Learned estimates of DFT results for known or invented materials (not simulated directly)

Tb2TcMo17Se39 (Cmme)
functional: ML-HSE06+D3
remark: 4f levels left out
predicted energy gap: 0.91 eV

Al$_4$Ba$_6$O$_{15}$Y$_2$ (P2/c)
functional: ML-G0W0 with spin-orbit coupling
predicted energy gap: 6.47 eV

F$_8$KPaRbTl (P$\bar{1}$)
functional: ML-HSE
predicted energy gap: 5.05 eV

Ba$_2$CdH$_6$O$_6$ (P2$_1$/c)
functional: ML-HSE
predicted energy gap: 5.09 eV

BaITe (Immm)
functional: ML-HSE
predicted energy gap: 1.51 eV

Al$_2$N$_4$W (P6$_3$/mmc)
functional: ML-evGW0
predicted energy gap: 2.05 eV

Na$_3$O$_4$Sb (I$\bar{4}$3m)
functional: ML-HSE
predicted energy gap: 4.23 eV

O$_4$SSr$_2$W (P$\bar{1}$)
functional: ML-HSE
predicted energy gap: 3.11 eV

Hf2Zr2Sc3Ag2S10 (P3m1)
functional: ML-HSE
predicted energy gap: 0.00 eV

HgI$_2$O$_6$ (P3)
functional: ML-HSE
predicted energy gap: 3.86 eV

LuO$_6$SbSn (Cm)
functional: ML-HSE
predicted energy gap: 3.96 eV

Ba$_2$Nb$_4$O$_{11}$ReTi$_2$ (Cm)
functional: ML-HSE
predicted energy gap: 0.16 eV

ordered TaSe$_{1.5}$S$_{0.5}$ (P$\bar{6}$m2)
functional: ML-HSE
predicted energy gap: 0.00 eV

Br$_5$ClRb$_6$ (C2/m)
functional: ML-HSE
predicted energy gap: 5.66 eV

In4Ga3Se9(SbSe4) (R3)
functional: ML-HSE
predicted energy gap: 1.44 eV

Fe2Au5Ag2 (C2/m)
functional: ML-HSE
predicted energy gap: 0.00 eV